Calculated results with some random noise added

* HfSiO4 in I4_1/amd, B_Si-N_O associate: approximate HSE06 binding energy Eb (positive means attraction) for B_Si′ + N_O′ ⇌ (B_Si–N_O)′′ -1.21 eV
* monoclinic ZrO2, N_O-Sr_Zr associate: approximate HSE06 (remark: N_O–Sr_Zr(0) has rearranged away from the named sites; the host may rearrange around N_O–Sr_Zr(0)) binding energy Eb (positive means attraction) for N_O^•• + Sr_Zr′′ ⇌ (N_O–Sr_Zr)^× 1.54 eV
* HfZrO4 in Pc, La_Zr-H_i associate, chemically ordered alloy: approximate HSE06 binding energy Eb (positive means attraction) for n-type limit, EF = Ec 0.9 eV
* 4H-SiC, B_Si-Ga_Si associate: approximate HSE06 binding energy Eb (positive means attraction) for EF = Ev + Eg/2 -0.37 eV
* CuAu-I ordered InGaAs2 in P-4m2, Be on Ga's site next to Si on Ga's site, an ordered alloy: approximate HSE06 (remark: Be_Ga–Si_Ga(0) can rearrange into a lower defect) binding energy Eb (positive means attraction) for EF = Ev + Eg/2 0.08 eV
* zinc blende SiGe, B_Si-C_Si associate, chemically ordered alloy: approximate HSE06 (remark: B_Si–C_Si(-1) can rearrange into a lower defect; B_Si(-1) can rearrange into a lower defect; C_Si(0) can rearrange into a lower defect) binding energy Eb (positive means attraction) for neutral defects -0.16 eV
* cubic BN, Be_B-v_N associate: approximate HSE06 (remark: v_N can rearrange into a lower defect) binding energy Eb (positive means attraction) for neutral defects 6.36 eV
* wurtzite AlN, Be_Al-C_N associate: approximate HSE06 (remark: Be_Al–C_N(+6) can rearrange into a lower defect; Be_Al–C_N(+6) may not be converged; C_N(+5) may not be converged) binding energy Eb (positive means attraction) for Be_Al^× + C_N^••••• + h⁺ ⇌ (Be_Al–C_N)^•••••• 3.37 eV
* bixbyite In2O3, Zn_In-Zr_In associate: approximate HSE06 binding energy Eb (positive means attraction) for Zn_In′ + Zr_In^• ⇌ (Zn_In–Zr_In)^× 0.02 eV
* alpha-GaN, Sc_Ga-Ga_i associate: approximate HSE06 (remark: the host may rearrange around Sc_Ga–Ga_i(-1)) binding energy Eb (positive means attraction) for n-type limit, EF = Ec 1.13 eV
* zinc blende GaAs, N_As-S_As associate: approximate HSE06 (remark: the host may rearrange around N_As–S_As(-1)) binding energy Eb (positive means attraction) for N_As^× + S_As^• + 2 e⁻ ⇌ (N_As–S_As)′ -0.03 eV
* θ-Al2O3 in C2/m, Mg on Al's site next to Mg on Al's site: approximate HSE06 binding energy Eb (positive means attraction) for Mg_Al′ + Mg_Al′ ⇌ (Mg_Al–Mg_Al)′′ -0.64 eV
* MgO in Fm-3m, Al on Mg's site next to Ti on Mg's site: approximate HSE06 binding energy Eb (positive means attraction) for Al_Mg^• + Ti_Mg^× ⇌ (Al_Mg–Ti_Mg)^• -0.31 eV
* α-SnO in P4/nmm, K on Sn's site next to interstitial H: approximate HSE06 binding energy Eb (positive means attraction) for neutral defects 0.74 eV
* α-quartz SiO2, C_Si-v_Si associate: approximate HSE06 (remark: C_Si–v_Si(0) may not be converged; C_Si–v_Si can rearrange into a lower defect) binding energy Eb (positive means attraction) for neutral defects 0.45 eV
* β-Ga2O3 in C2/m, Zn_Ga-Li_i associate: approximate HSE06 binding energy Eb (positive means attraction) for Zn_Ga′ + Li_i^• ⇌ (Zn_Ga–Li_i)^× 0.85 eV